Learned estimates of DFT results for materials that may not exist (not calculations):

According to ML-DFT-r2SCAN, a Sr3Au gate on amorphous ZrO2, interfacial oxygen 4.5 nm⁻² (remark: a learned potential made the glass) has an unrelaxed interfacial separation energy per unit area of 3.05 J/m2. According to ML-DFT-r2SCAN, an Al3Ca gate on amorphous HfSiO4 (remark: a learned potential made the glass) has an unrelaxed interfacial separation energy per unit area of 1.68 J/m2.